At the ML-DFT-HSE06 level, Tl4AgNb3O14 (R-3m) shows a predicted energy band gap of 1.1 eV. According to ML-DFT-HSE06, La2BiO2 (Ibam) has a predicted energy band gap of 0.0 eV. According to ML-HSEsol, rhombohedral KSi (potassium silicide) (R-3) has a predicted energy band gap of 1.9 eV. At the ML model of an optimally tuned hybrid with spin-orbit coupling level, Cu2CdSiS2Se2 (Fmm2) shows a predicted energy band gap of 2.1 eV. According to ML-DFT-HSE06, ZrGe3O8 (C2/m) has a predicted energy band gap of 4.1 eV. At the ML-DFT-HSE06 level, SrCaIn4As4 (P-3m1) shows a predicted energy band gap of 0.4 eV. At the ML-GW (G₀W₀@r²SCAN) level, rhombohedral BaOCNI (R-3m) shows a predicted energy band gap of 6.9 eV. According to ML-DFT-HSE06, rhombohedral manganese bismuth magnesium oxide Mn3BiMg2O6 (R-3c) has a predicted energy band gap of 1.4 eV. At the ML-DD-RSH-CAM level, monoclinic KCaBe2B2O6F (Cc) shows a predicted energy band gap of 9.8 eV. At the ML-DFT-HSE06 level, trigonal indium zinc titanium oxide In2Zn2Ti2O9 (P-3c1) shows a predicted energy band gap of 4.4 eV. At the ML-DFT-HSE06 level, monoclinic lanthanum lutetium indium oxide LaLu6In5O18 (Cm) shows a predicted energy band gap of 3.6 eV. At the ML-DFT-HSE06 level, tetragonal cesium manganese chloride Cs2MnCl5 (I4mm) shows a predicted energy band gap of 2.0 eV. According to ML-DFT-HSE06, CsAg5Sn2Cl12 (P-31c) has a predicted energy band gap of 1.0 eV. According to ML-DFT-HSE06, rhombohedral WBiGdNa4O8 (R3m) has a predicted energy band gap of 3.4 eV. According to ML-DFT-HSE06, orthorhombic Hf7SiO16 (Immm) has a predicted energy band gap of 5.6 eV. At the ML-DD-r²SCANH with spin-orbit coupling level, triclinic Zr4FeCa4Ge7O28 (P1) shows a predicted energy band gap of 3.6 eV. According to ML-DFT-HSE06, rhombohedral rubidium cerium yttrium telluride Rb4CeY3Te8 (R-3m) has a predicted energy band gap of 2.4 eV. At the ML-HSEsol level, monoclinic Al6CaSi4C9 (C2/c) shows a predicted energy band gap of 2.1 eV. At the ML-GW (G₀W₀@r²SCAN) level, orthorhombic MgTa2O6 (magnesium tantalate) (Pbam) shows a predicted energy band gap of 5.1 eV. At the ML-PBE0 level, orthorhombic NbAsO4 (Pna2_1) shows a predicted energy band gap of 4.8 eV. At the ML-DFT-HSE06 level, VScTeO6 (P42nm) shows a predicted energy band gap of 2.5 eV. At the ML-evGW0 level, orthorhombic AgCuS (silver copper sulfide) (Fddd) shows a predicted energy band gap of 1.2 eV. At the ML-DFT-HSE06 level, tetragonal sodium yttrium tin germanide NaYSn8Ge3 (I4/mmm) shows a predicted energy band gap of 0.0 eV. At the ML-DFT-HSE06 level, monoclinic titanium tantalum oxide TiTa2O7 (Cm) shows a predicted energy band gap of 3.8 eV.